According to ML-r2SCAN+rVV10, monoclinic SrTeP [P21/m] has a Drude plasma energy ħΩ_p of 2.91 eV.
According to ML-DFT-r2SCAN, tetragonal FeCoCu2Be3 [I4mm] has a Drude plasma energy ħΩ_p of 5.10 eV.
At the ML-r2SCAN+rVV10 level, Ba12CaMg3Cu8 [Cm] shows a Drude plasma energy ħΩ_p of 1.60 eV.
According to ML-DFT-r2SCAN, tetragonal ZrW4Ti5 [P4/mmm] has a Drude plasma energy ħΩ_p of 4.98 eV.
According to ML-DFT-r2SCAN, orthorhombic Y2CoSi3 [Fmmm] has a Drude plasma energy ħΩ_p of 2.20 eV.
At the ML-r2SCAN+rVV10 level, triclinic Ti6In2Te2Se13 [P-1] shows a Drude plasma energy ħΩ_p of 0.62 eV.
According to ML-DFT-r2SCAN, hexagonal Ti6Ni2P4Rh3 [P-6m2] has a Drude plasma energy ħΩ_p of 2.25 eV.
According to ML-DFT-r2SCAN, orthorhombic Ag7O8(NO3) [Fmm2] has a Drude plasma energy ħΩ_p of 1.91 eV.
At the ML-DFT-r2SCAN level, orthorhombic Nb12Sn3Sb [Pmmm] shows a Drude plasma energy ħΩ_p of 2.94 eV.
According to ML-DFT-r2SCAN, hexagonal Zr2Co3Si [P63/mmc] has a Drude plasma energy ħΩ_p of 2.97 eV.
At the ML-DFT-r2SCAN level, Cs2TlMo4S8 [R-3] shows a Drude plasma energy ħΩ_p of 1.06 eV.
At the ML-DFT-r2SCAN level, GaCu12 [I4/mmm] shows a Drude plasma energy ħΩ_p of 6.65 eV.
At the ML-DFT-r2SCAN level, orthorhombic Mg8PdSn2 [Immm] shows a Drude plasma energy ħΩ_p of 4.33 eV.
At the ML-DFT-r2SCAN level, orthorhombic La3PdCu2 [Cmmm] shows a Drude plasma energy ħΩ_p of 4.39 eV.
According to ML-DFT-r2SCAN, Ba7IrAu3 [Cm] has a r2SCAN plasma frequency of 1.66 eV.
According to ML-DFT-r2SCAN, orthorhombic Hf6ReZn5 [Amm2] has a Drude plasma energy ħΩ_p of 2.55 eV.